Estimates, from a fitted model

compound | ML-estimated band gap [electronvolts]
Ca2 Se1 Te1 | 3.8
BiAg0.85Li0.15OS | 1.5
La1 O6 Rh1 W1 | 2.1
As3 Ba4 O17 Ru2 Sc3 | 1.9
Sr0.1Pb0.9Se | 0.43
CuIn0.42Ga0.58Se2 | 1.3
Au1 Sn5 Te8 | 0.39
SiSnS3 | 2.6